Estimates for ideal, clean interfaces

compound & theory & ideal work of separation [J/m2] \\
\hline
P6/mmm ScB2(10-11) on Fm-3m VN(100) & ML-estimated r2SCAN+rVV10 & 2.6 \\
hexagonal Na3Sb(10-10) grown on cubic KMgF3(100) & ML-estimated r2SCAN+rVV10 & 0.4 \\